Machine-learning estimates, not calculations

With ML-predicted r2SCAN+rVV10, we obtain for IrSi (011) [Pnma] on a Co (111) [Fm-3m] substrate a work of separation W_sep of 3.64 J m-2.
Calculations on BaPd (010) [Cmcm] on a W2B (101) [I4/mcm] substrate with ML-predicted r2SCAN+rVV10 yield a work of separation W_sep of 1.86 J m-2.
Calculations on Ta (100) [Im-3m] on a MoP2 (021) [Cmc21] substrate with ML-predicted r2SCAN+rVV10 yield a work of separation W_sep of 4.16 J m-2.
With ML-predicted r2SCAN+rVV10, we obtain for ZnGeO3 (0001) [R-3] on a MgB4 (100) [Pnma] substrate a work of separation W_sep of 1.43 J m-2.
With ML-predicted r2SCAN+rVV10, we obtain for LaCu2 (10-10) [P6/mmm] on a Co2Si (101) [Pnma] substrate a work of separation W_sep of 3.72 J m-2.
With ML-predicted r2SCAN+rVV10, we obtain for Ta (110) bonded to TaN-terminated TaN (0001) (ε-TaN type) (remark: this method has passed no lab check, and failed one on pairs that react) a work of separation W_sep of 4.36 J m-2.
Calculations on Cmcm ZrSi2(001) on I-42d CdSnAs2(110) with ML-predicted r2SCAN+rVV10 (remark: this method failed a lab check: work of separation) yield a work of separation W_sep of 1.3 J m-2.
Calculations on C2/m Pt3Si(11-1) on P63/mmc Ru(0001) with ML-predicted r2SCAN+rVV10 yield a work of separation W_sep of 4.45 J m-2.
Calculations on In (101) [I4/mmm] on a CoPt (100) [P4/mmm] substrate with ML-predicted r2SCAN+rVV10 yield a work of separation W_sep of 2.98 J m-2.
Calculations on LaMg (110) [Pm-3m] on a TaO2 (110) [P42/mnm] substrate with ML-predicted r2SCAN+rVV10 yield a work of separation W_sep of 2.13 J m-2.
Calculations on NdSe (100) [Fm-3m] on a V2AlC (10-10) [P63/mmc] substrate with ML-predicted r2SCAN+rVV10 yield a work of separation W_sep of 1.4 J m-2.
With ML-predicted r2SCAN+rVV10, we obtain for VN (100) [Fm-3m] on a WSi2 (001) [I4/mmm] substrate a work of separation W_sep of 1.97 J m-2.